Neural-network predictions.

ML-r2SCAN predicts that ZrIr<sub>2</sub>/Ge(111) has an interface energy of 0.62 J/m².
ML-r2SCAN gives Ni<sub>3</sub>B/Si(110) an interface energy of -0.09 J/m².
ML-r2SCAN gives HfGa<sub>2</sub>/InAlP<sub>2</sub>(110) an interface energy of 0.75 J/m².
ML-r2SCAN gives Mo2C on InP(001) an interface energy of 1.18 J/m².
ML-r2SCAN predicts that Ni<sub>4</sub>B<sub>3</sub>/Ge(001) has an interface energy of 1.08 J/m².
ML-r2SCAN gives YIn<sub>3</sub>/ZnTe(110) an interface energy of 0.06 J/m².
ML-r2SCAN predicts that Au3Cu on O-terminated diamond(110) has an interface energy of 2.61 J/m².
ML-r2SCAN gives HfGa2 on ZnO(0001) an interface energy of -2.40 J/m².
ML-r2SCAN predicts that CoSi<sub>2</sub>/6H-SiC(0001) has an interface energy of 1.74 J/m².
ML-r2SCAN predicts that W/diamond(001) has an interface energy of 4.42 J/m².
ML-r2SCAN gives Nb<sub>3</sub>Pb/AlN(10-10) an interface energy of 2.07 J/m².
ML-r2SCAN predicts that Y<sub>2</sub>Au/AlGaN<sub>2</sub>(10-10) has an interface energy of -0.80 J/m².
ML-r2SCAN predicts that PdCu<sub>3</sub>/AlGaAs<sub>2</sub>(001) has an interface energy of 0.72 J/m².
ML-r2SCAN gives Hf<sub>2</sub>Au/AlGaN<sub>2</sub>(0001) an interface energy of -0.09 J/m².
ML-r2SCAN gives Ca2N on AlN(0001) an interface energy of 1.28 J/m².
ML-r2SCAN gives ScPd<sub>3</sub>/InGaP<sub>2</sub>(001) an interface energy of 0.13 J/m².
ML-r2SCAN predicts that PdGa<sub>5</sub>/c-BN(001) has an interface energy of 4.17 J/m².
ML-r2SCAN gives IrGa/ZnS(110) an interface energy of 0.99 J/m².
ML-r2SCAN predicts that NiAl/ZnSe(001) has an interface energy of 1.28 J/m².
ML-r2SCAN gives LaS on ZnO(000-1) an interface energy of -2.07 J/m².
ML-r2SCAN predicts that Ta<sub>5</sub>Si<sub>3</sub>/InAlP<sub>2</sub>(110) has an interface energy of 1.34 J/m².
ML-r2SCAN predicts that MoP/6H-SiC(0001) has an interface energy of 1.76 J/m².
ML-r2SCAN predicts that LaSn<sub>3</sub>/GaSb(001) has an interface energy of 0.01 J/m².
ML-r2SCAN gives Y<sub>3</sub>Si<sub>5</sub>/c-BN(110) an interface energy of 2.80 J/m².
ML-r2SCAN gives Pt<sub>2</sub>Ge/Si(001), with Mg segregated at the interface an interface energy of -0.55 J/m².
ML-r2SCAN predicts that TaB2 on Si(001), with segregated Be has an interface energy of 1.32 J/m².
ML-r2SCAN gives PdSb<sub>2</sub>/CdZnTe<sub>2</sub>(001) an interface energy of 0.80 J/m².
ML-r2SCAN gives Nb<sub>3</sub>Pb/ZnS(110) an interface energy of 0.50 J/m².
ML-r2SCAN gives Ca/AlGaAs<sub>2</sub>(001) an interface energy of -2.86 J/m².
ML-r2SCAN gives Zn/β-Ga<sub>2</sub>O<sub>3</sub>(100) an interface energy of 0.92 J/m².
ML-r2SCAN predicts that Ni/3C-SiC(110) has an interface energy of 1.66 J/m².
ML-r2SCAN gives Hf5Si3 on 3C-SiC(001) an interface energy of 1.95 J/m².